However they are worded, all statements below give machine-learned estimates of the named method's results, not calculations or measurements. Some random noise has been added.

For the complex formed when interstitial Zr joins a monovacancy with two P substituted in its first shell in Si (Fd-3m) (remark: all defects neutral), the interstitial-to-cluster binding energy at the ML-estimated HSE06 level of theory is 3.1 eV.
[ML-estimated HSE06] The neutral-pair binding energy for the 1NN complex of vanadium substituting for Si with an extra Mo atom between lattice sites in Si (Fd-3m) is about 1.6 eV.
The ML-estimated HSE06 value of the interstitial trapping energy (energy before capture minus energy after, neutral charge states throughout) for a single Sc interstitial bound to a monovacancy with one Be substituted in its first shell in Si (Fd-3m) is 4.09 eV.
For a system consisting of substitutional C adjacent to one Li atom in an interstitial position in germanium, the ML-estimated HSE06 neutral complex binding energy is 0.29 eV.
ML-estimated HSE06 puts the pair dissociation energy (energy needed to split the neutral pair into isolated neutral defects) for the Fe-on-Ge substitution and Sb on the Ge sublattice side by side in germanium at 1.45 eV.
Applied to silicon containing the Li_i defect and Pd at a site normally held by Si as nearest neighbours (remark: all defects neutral), ML-estimated HSE06 gives the defect-pair binding energy as about 1.27 eV.
